Surrogate-model predictions (not first-principles results)

1. O12SiTe3 (space group R-3, rhombohedral): ML-DFT-r2SCAN bulk modulus 127 GPa
2. O18PtRh5W3 (space group C2/c, monoclinic): ML-DFT-r2SCAN bulk modulus 239 GPa
3. Be2CdTe3 (space group Cc): ML-DFT-r2SCAN bulk modulus 51.3 GPa
4. Al4Ge3Mg (space group Pnma, orthorhombic): ML-DFT-r2SCAN bulk modulus 69 GPa